Estimated by a model fitted to DFT

compound & space group & system & method & remark & result \\
\hline
cuprite (Cu2O) & - & single Cu vacancy paired with one C atom in place of a host Cu atom at nearest-neighbour distance & ML-predicted HSE06 & shallow levels aren't counted & ε(+1/0) referenced to the valence band edge 0.04 eV \\
cubic GaAs & - & Cu_Ga-Li_Ga pair & estimated HSE06 & - & binding energy when E_F lies at the valence band's top 0.44 eV \\
Si & Fd-3m & Ru on interstitial sites, q = +1, diamond-cubic & ML-predicted r2SCAN & - & migration barrier 0.97 eV \\
quartz-type GeO2 & - & As on Ge's site next to Te on O's site & surrogate HSE06 & shallow levels aren't counted & +1/-1 level relative to the VBM 4.13 eV \\
cubic Y2O3 & Ia-3 & Ge at a site normally held by Y directly beside the Na_i defect & ML-predicted HSE06 & - & binding energy (positive if they attract) (Ge_Y(-3) + Na_i(+1) → Ge_Y–Na_i(-2)) 1.6 eV \\
cubic diamond (C) & - & nearest-neighbor pair of interstitial Mn and substitutional Ge on the C sublattice & surrogate HSE06 & shallow levels aren't counted & thermodynamic +2/+1 level above the valence band 1.72 eV \\
zinc-blende GaP & - & 1NN complex of the B_Ga substitutional defect with the P monovacancy & ML-predicted HSE06 & - & binding energy (attraction positive) for B_Ga(0) + v_P(-3) → B_Ga–v_P(-3) -0.21 eV \\
germanium & - & In_Ge-Co_i pair & ML-predicted HSE06 & - & binding energy at E_F = the conduction band's bottom 0.38 eV \\
monoclinic Ga2O3 & - & Li at an interstitial site as a nearest neighbour of Na at an interstitial site & ML-HSE06 & - & energy lowering upon pairing, Li_i(+1) + Na_i(+1) → Li_i–Na_i(+2) -0.19 eV \\
4H-SiC & P63mc & Ga_Si-Pt_Si complex & surrogate HSE06 & - & binding energy evaluated at the conduction band's bottom -0.85 eV \\
monoclinic HfO2 & P21/c & La on Hf's site next to interstitial vanadium (V, which isn't a vacancy) & ML-predicted HSE06 & - & pairing energy ((La_Hf-vanadium_i)⁻² formed from La_Hf⁻¹ + vanadium_i⁻¹, energy released on pairing) 0.16 eV \\
rutile SnO2 & - & S on O's site next to a vacancy of Sn & estimated HSE06 & - & binding energy (positive if they attract) (Fermi level at mid-gap) 6.01 eV \\
SiGe & F-43m & C on interstitial sites in charge state -2, ordered zinc-blende & ML-estimated r2SCAN & - & migration energy 0.96 eV \\
hexagonal La2O3 & - & P substituting for La adjacent to the H interstitial & surrogate HSE06 & - & association energy for P_La(+2) + H_i(+1) → P_La–H_i(+3) 0.58 eV \\
β-Si3N4 & - & barium atom occupying a silicon site paired with substitutional magnesium on the silicon sublattice & ML-HSE06 & shallow levels aren't counted & +2/+1 thermodynamic level (from VBM) 0.02 eV \\
GaN & - & -4 state of vacancy-assisted Fe on Ga sites (with V_Ga), wurtzite & ML-predicted HSE06 & - & kinetic barrier to long-range diffusion 2.06 eV \\